Estimates, from a fitted model

compound | ML-estimated band gap energy [electron volts]
Li2GeTe3: 0.78
InSn0.97Ge0.03MoO6: 2.47
Si2Mo3Pb6O19: 3.59
Pd$_3$S$_9$Sb$_4$: 1.28
Fe$_4$O$_{21}$W$_2$: 1.88
Cu2ZnIn1.8Sc0.2S5: 1.82
Ag2.16Cu0.84PS4: 2.41
Al$_4$C$_4$Ge: 2.25
Ba$_5$In$_4$Se$_7$Te$_4$: 1.84
CdSb$_2$Se$_4$: 1.14
Fe$_2$Nb$_2$O$_7$: 1.64
GaAs0.71P0.29: 1.77
La$_2$Sn$_{0.95}$Pt$_{0.05}$O$_5$: 3.80
KSnBiS4: 1.69
Na0.7Ag0.3F (Fm-3m): 4.99
In0.07Ga0.93P: 2.24
FeO$_9$SbSe$_3$: 2.65
Y3Lu3V6SO27: 3.57
La$_{1.57}$Y$_{0.43}$O$_3$: 5.27
Br3CsGe0.79Sn0.21: 2.33
Cs$_2$In$_{11}$S$_{22}$Sm$_3$: 1.77
Cd$_{0.03}$Pb$_{0.97}$Cl$_2$: 4.35
hexagonal Al$_3$BS$_9$Te (#173): 2.67
Co0.7Fe0.3Ga2O4 (Fd-3m): 3.04